A fitted model's guesses (not simulated directly).

When Ca₂Ta₆Mo₃Pd₁₄ in Cmmm, no. 65 is calculated with ML-r2SCAN, the resistivity at 300 K is 38.0 μΩ cm.
When SrLa₂Y₄In₂Ni₆ in R3̄, no. 148 is calculated with ML-r2SCAN, the resistivity at 300 K is 113 μΩ cm.
We ran ML-r2SCAN on LaFeCN in F4̄3m, no. 216 and found that its resistivity at 300 K is 57 μΩ cm.
We ran ML-r2SCAN on BaNa2 in P63/mmc and found that its resistivity at 300 K is 46.1 μΩ cm.
We ran ML-r2SCAN on MgZr₄Ir₅ in I4/m, no. 87 and found that its resistivity at 300 K is 23.8 μΩ cm.
When DyNiCu in Pnma, no. 62 is calculated with ML-r2SCAN, the resistivity at 300 K is 22.3 μΩ cm.
We ran ML-PBEsol on Ca₂Ti₄AlGa₂Si₆ in P2₁/c, no. 14 and found that its resistivity at 300 K is 52 μΩ cm.
When Sr2In10BIr5 in R-3 is calculated with ML-r2SCAN, the resistivity at 300 K is 79 μΩ cm.
We ran ML-r2SCAN on Sc4ZrN4 in C2/m and found that its resistivity at 300 K is 21.0 μΩ cm.
We ran ML-PBEsol on Cu₅Au in Cm, no. 8 and found that its resistivity at 300 K is 2.64 μΩ cm.
When La₃NiAu₃ in Imm2, no. 44 is calculated with ML-r2SCAN, the resistivity at 300 K is 68 μΩ cm.
When VCr₅Si₂ in P4̄m2, no. 115 is calculated with ML-PBEsol, the resistivity at 300 K is 24.6 μΩ cm.
We ran ML-r2SCAN on ZrSiSe in P4/nmm, no. 129 and found that its resistivity at 300 K is 20.5 μΩ cm.
When La₂Co₃RuP₄ in F4̄3m, no. 216 is calculated with ML-r2SCAN, the resistivity at 300 K is 48 μΩ cm.
When HfTi2Si in Cmcm is calculated with ML-r2SCAN, the resistivity at 300 K is 42.9 μΩ cm.
When Ti₂Mn₈Sn₃ in P3̄m1, no. 164 is calculated with ML-r2SCAN, the resistivity at 300 K is 116 μΩ cm.
We ran ML-PBEsol on Y4Cd3Fe in I4/mmm and found that its resistivity at 300 K is 45.9 μΩ cm.
We ran ML-r2SCAN on Y₆As₅S in C2/m, no. 12 and found that its resistivity at 300 K is 18.7 μΩ cm.
When LiIrB in I4/mcm, no. 140 is calculated with ML-r2SCAN, the resistivity at 300 K is 14.0 μΩ cm.
We ran ML-PBEsol + SOC on MgAuInS₂ in P2₁/m, no. 11 and found that its resistivity at 300 K is 49 μΩ cm.
We ran ML-r2SCAN on Nd₄N₃Br in P6₃/mmc, no. 194 and found that its resistivity at 300 K is 86 μΩ cm.
When Rb₃PtP₂ in C2/c, no. 15 is calculated with ML-r2SCAN, the resistivity at 300 K is 106 μΩ cm.
When TiMnBe₄Cr₂Rh₂ in P4/mbm, no. 127 is calculated with ML-PBEsol, the resistivity at 300 K is 48 μΩ cm.
When rhombohedral CaC₆ is calculated with ML-r2SCAN, the resistivity at 300 K is 16.7 μΩ cm.
When InHf₄Ge₃Te₄ in P4̄2m, no. 111 is calculated with ML-r2SCAN, the resistivity at 300 K is 19.8 μΩ cm.
When Ta₅MoTe₄ in Cmmm, no. 65 is calculated with ML-PBEsol + SOC, the resistivity at 300 K is 58 μΩ cm.
We ran ML-PBEsol on BaMg₂Si₆Pd₂Pt₂ in I4/mmm, no. 139 and found that its resistivity at 300 K is 34.3 μΩ cm.
We ran ML-r2SCAN on Ti₆CSb in R3̄, no. 148 and found that its resistivity at 300 K is 121 μΩ cm.
We ran ML-r2SCAN on Ga4SnSe3 in I4/mmm and found that its resistivity at 300 K is 31.0 μΩ cm.
We ran ML-r2SCAN on VTe₃ in Cmcm, no. 63 and found that its resistivity at 300 K is 77 μΩ cm.
We ran ML-r2SCAN on Hf₃TaC₂N₂ in R3̄m, no. 166 and found that its resistivity at 300 K is 19.4 μΩ cm.
When PdGa in Pm3̄m, no. 221 is calculated with ML-PBEsol, the resistivity at 300 K is 13.1 μΩ cm.